# Estimates from a network trained on simulations for possibly hypothetical materials

crystal	method	remark	Ev(In0.6875Al0.1875Ga0.125P) - Ev(Cd0.5625Mg0.4375S) [eV]
junction between In0.6875Al0.1875Ga0.125P and CdMgS (Cd content 56.25%) (substrate: AlAs0.625P0.375(110))	ML-HSE06 with spin–orbit coupling	this method failed a lab check	1.34